Surrogate-model predictions

Formula; Method; Remark; W_sep [J/m^2]
La(111) on MoO2(−101) (tugarinovite structure); ML-predicted r2SCAN+rVV10; this method has passed no lab check, and failed one on pairs that react; 3.2
orthorhombic Mo₂C(101)/rhombohedral Sr₂NI(0001); ML-predicted r2SCAN+rVV10; this method failed a lab check: work of separation; 0.6
CaCu5-type ThIr₅(0001)/hexagonal NbSi₂(101̄0); ML-predicted r2SCAN+rVV10; -; 5.5
bcc Nb(110)/cubic Mo₃Si(111); ML-predicted r2SCAN+rVV10; -; 4.5
CoAl(110) in contact with TiSi-terminated Ti₅Si₃(0001) (Mn5Si3 type); ML-predicted r2SCAN+rVV10; this method has passed no lab check, and failed one on pairs that react; 3.4
tetragonal VNi₃(001)/fcc Co(111); ML-predicted r2SCAN+rVV10; -; 5.4
c-BN(111)A/rhombohedral CaCO₃(0001); ML-predicted r2SCAN+rVV10; -; 1.6
tetragonal Tb₂O₂Te(103)/trigonal BaMg₂P₂(0001); ML-predicted r2SCAN+rVV10; -; 0.9
I4/mcm Ta2Si(112) on P-6m2 WC(11-20); ML-predicted r2SCAN+rVV10; -; 5.6
η′-Cu₆Sn₅(100)/orthorhombic P₂O₅(100); ML-predicted r2SCAN+rVV10; this method failed a lab check: work of separation; 0.4
monoclinic TaTe₂(201̄)/bcc Ta(110); ML-predicted r2SCAN+rVV10; -; 1.9
tetragonal Y₂BiO₂(101)/tetragonal NbAs(001); ML-predicted r2SCAN+rVV10; -; 2.2
orthorhombic LaFeO₃(100)/ilmenite-type CaSnO₃(101̄4); ML-predicted r2SCAN+rVV10; -; 2.1
rhombohedral Bi(011̄2)/orthorhombic CaTi₂O₄(001); ML-predicted r2SCAN+rVV10; -; 1.2
cubic CdTe(110)/orthorhombic LaScO₃(001); ML-predicted r2SCAN+rVV10; -; 0.7
Fm-3m Al(111) on Pm-3m ErMg(100); ML-predicted r2SCAN+rVV10; -; 2.5